Mn2TiSn [I4/mmm] by ML-DFT (r2SCAN) -> bulk over shear modulus 1.65
CsNp(AsO4)2 [P-3] by ML-hybrid DFT (HSE06) -> predicted least direct gap 3.19 eV